Machine-learning estimates, not calculations

compound, space group, system, functional, remark, result
zinc-blende ZnS, F-43m, complex of a C atom at an interstitial site and interstitial K, estimated HSE06, shallow levels aren't counted, thermodynamic charge transition level (+2/+1) from the valence band 0.6 eV
rock-salt MgO, -, single B atom replacing Mg as a nearest neighbour of Sn substituting for Mg, ML-predicted HSE06, shallow levels aren't counted, energy of the +1/0 transition above the valence band top 5.62 eV
h-BN, P63/mmc, substitutional Sc on the B site next to an extra O atom between lattice sites, estimated HSE06, shallow levels aren't counted, +1/0 ionization level above the VBM 0.58 eV
ceria (CeO2), Fm-3m, Ba on Ce's site next to interstitial Mn, surrogate HSE06, shallow levels aren't counted, "0/-1 level, VBM-referenced 2.62 eV"
orthorhombic Si2N2O, -, nearest-neighbour configuration of substitutional Mg on the Si site and a single Co interstitial, ML-estimated HSE06, shallow levels aren't counted, "0/-1 level, VBM-referenced 2.28 eV"
antiferrodistortive SrTiO3, -, nearest-neighbor pair of interstitial nickel and arsenic substituting for oxygen, estimated HSE06, shallow levels aren't counted, +1/0 thermodynamic level (from VBM) 2.05 eV
2H-MoS2, -, complex of substitutional C on the S sublattice and a Ga atom occupying a Mo site, ML-HSE06, shallow levels aren't counted, E(-2/-3) − E_VBM 1.29 eV
sapphire (Al2O3), -, Li on Al's site next to P on O's site, ML-HSE06, shallow levels aren't counted, 0/-1 ionization level above the VBM 3.13 eV
wurtzite AlN, -, Sc on the Al site paired with a Ta atom occupying an Al site, ML-estimated HSE06, shallow levels aren't counted, +1/0 ionization level above the VBM 4.23 eV
monoclinic ZrO2, -, Te replacing O adjacent to vanadium in an interstitial position, surrogate HSE, shallow levels aren't counted, transition level above valence band (+3/+2) 2.39 eV
bixbyite Sc2O3, -, nearest-neighbour pair of interstitial Ni and substitutional Cl on the O site, ML-HSE06, shallow levels aren't counted, transition level above valence band (+4/+3) 0.46 eV
4H-SiC, P63mc, Cd_C-O_Si pair, ML-predicted HSE06, shallow levels aren't counted, ε(+2/+1) referenced to the valence band edge 0.38 eV
m-HfO2, -, Fe on Hf's site next to interstitial Co, ML-estimated HSE06, shallow levels aren't counted, ε(0/-1) − E_V 3.44 eV
silicon, -, As atom occupying a Si site paired with a Co atom at an interstitial site, ML-predicted HSE06, shallow levels aren't counted, thermodynamic +2/+1 level above the valence band 0.66 eV
bixbyite In2O3, Ia-3, In on O's site next to S on O's site, ML-HSE06, shallow levels aren't counted, E(+3/+1) − E_VBM 1.79 eV
InGaZnO4, P2/m, "nearest-neighbour configuration of the Sc-on-Zn substitution and substitutional Na on the Ga site, an ordered alloy", ML-HSE06, shallow levels aren't counted, location of ε(+1/0) above the valence band edge 0.48 eV
alpha-quartz SiO2, P3221, interstitial Cu next to interstitial K, estimated HSE06, shallow levels aren't counted, ε(+2/0) above the valence band maximum 4.43 eV
ZrSiO4, I41/amd, complex of substitutional I on the O sublattice and a Sn atom occupying a Si site, ML-estimated HSE06, shallow levels aren't counted, +1/-1 charge-state transition energy above the VBM 4.96 eV
rutile SnO2, -, Hf on Sn's site next to In on Sn's site, ML-HSE06, shallow levels aren't counted, ε(0/-1) − E_V 0.75 eV
"SiGe, ordered as zinc blende (the real alloy is random)", -, potassium interstitial next to interstitial silicon, surrogate HSE06, shallow levels aren't counted, +3/+1 thermodynamic level (from VBM) 0.12 eV
wurtzite GaN, -, Ga atom at an interstitial site next to a K atom at an interstitial site, ML-predicted HSE06, shallow levels aren't counted, transition level for +4/+2 relative to the VBM 1.55 eV
diamond, -, single Sc atom replacing C directly beside the O_i defect, surrogate HSE06, shallow levels aren't counted, ε(-1/-3) above the valence band maximum 4.84 eV
zinc-blende GaAs, -, As on Ga's site next to Ti on Ga's site, ML-HSE06, shallow levels aren't counted, ε(+1/0) referenced to the valence band edge 0.85 eV
fluorite CaF2, -, Zn substituting for Ca beside substitutional N on the F sublattice, ML-predicted HSE06, shallow levels aren't counted, ε(+1/0) referenced to the valence band edge 3.25 eV
anatase TiO2, -, Be_Ti-H_i pair, surrogate HSE06, shallow levels aren't counted, position of the +2/+1 level above the VBM 0.68 eV
zinc-blende InP, -, Mn_i interstitial beside an I_P substitution, ML-predicted HSE06, shallow levels aren't counted, transition level above valence band (+3/+2) 0.36 eV
hexagonal La2O3, P-3m1, Sr_La-Cu_i pair, ML-predicted HSE06, shallow levels aren't counted, ε(0/-2) − E_V 4.64 eV
3C-GaP, -, nearest-neighbor pair of interstitial N and Y in place of one Ga atom, ML-estimated HSE06, shallow levels aren't counted, 0/-1 thermodynamic level (from VBM) 0.99 eV
bulk 2H-WS2, -, Nb on the W sublattice and substitutional In on the W site side by side, surrogate HSE06, shallow levels aren't counted, transition level above valence band (-1/-2) 0.37 eV
β-Si3N4, -, C on N's site next to Lu on Si's site, ML-estimated HSE06, shallow levels aren't counted, location of ε(+2/+1) above the valence band edge 0.5 eV
β-Ga2O3, -, nearest-neighbour pair of interstitial N and substitutional In on the Ga site, ML-predicted HSE06, shallow levels aren't counted, transition level above valence band (+1/0) 2.31 eV
cubic BAs, -, Ti_B-Li_i complex, estimated HSE06, shallow levels aren't counted, energy of the +1/0 transition above the valence band top 1.7 eV